Machine-learning estimates, not calculations

## monoclinic HfO2, nearest-neighbor pair of an extra, interstitial potassium atom and a F_i interstitial
ML-HSE06 results
pair binding energy for a Fermi level at the host's own trapped hole's level: 0.01 eV

## zinc-blende GaSb, manganese in place of one gallium atom next to an antimony vacancy
ML-HSE06 results
binding energy (positive if they attract) (Mn_Ga(-1) + v_Sb(0) → Mn_Ga–v_Sb(-1)): 0.84 eV

## bixbyite In2O3 in Ia-3, Ba_In-Fe_i complex
surrogate HSE06 results
binding energy (positive if they attract) (Ba_In(-1) + Fe_i(+2) → Ba_In–Fe_i(+1)): 1.08 eV

## monoclinic ZrO2, W on Zr's site next to Zn on Zr's site
ML-estimated HSE06 results
binding energy (attraction positive) for W_Zr(+2) + Zn_Zr(0) → W_Zr–Zn_Zr(+2): 0.41 eV

## Ge-I, Re atom occupying a Ge site paired with a Na interstitial
ML-estimated HSE06 results
binding energy (positive if they attract) (Re_Ge(+1) + Na_i(+1) → Re_Ge–Na_i(+2)): -0.01 eV

## Hf0.5Zr0.5O2 in hafnia's polar orthorhombic form, with Hf and Zr in alternate (001) planes, nearest-neighbour configuration of an interstitial O atom and substitutional As on the Hf site
surrogate HSE06 results
binding energy (attraction positive) for As_Hf(+1) + O_i(0) → As_Hf–O_i(+1): 0.42 eV

## bulk 2H-WSe2, C on Se's site next to interstitial Cr
ML-HSE06 results
fixed-charge binding energy (q = +1): 1.61 eV

## zinc-blende GaAs, empty As lattice site directly beside a single Fe atom replacing Ga
ML-estimated HSE06 results
binding energy of the neutral pair: 1.39 eV